ML-r²SCAN predicts that Li2Ca3Ta2O9 (P21/m, #11) has an electron-polaron mass m_pol of 2.53 m_e.
ML-r2SCAN+rVV10 and r2SCAN gives CoSO4 (Pm-3m, #221) an electron-polaron mass m_pol of 10.0 m_e.
ML-r2SCAN+rVV10 and r2SCAN predicts that Ba3Sr3As4 (P-3m1, #164) has an electron-polaron mass m_pol of 0.66 m_e.
ML-r²SCAN predicts that KBiO2 (C2/c) has an electron-polaron mass m_pol of 0.91 m_e.